Estimated by a model fitted to DFT

The Lu_Hf-Na_Hf complex in polar orthorhombic HfO2 was studied in estimated HSE06, where its binding energy for Lu_Hf(-1) + Na_Hf(0) → Lu_Hf–Na_Hf(-1) equals 0.41 eV.
Mn hopping via vacancies in SiC [F-43m] (3C, on Si's site, paired with a vacancy of Si, charge +1) was studied in surrogate r2SCAN, where its long-range migration barrier equals 5.78 eV.
Within ML-estimated r2SCAN, the +3 state of interstitially diffusing Cl in tetragonal ZrO2 is found to have a rate-limiting migration barrier of 1.55 eV.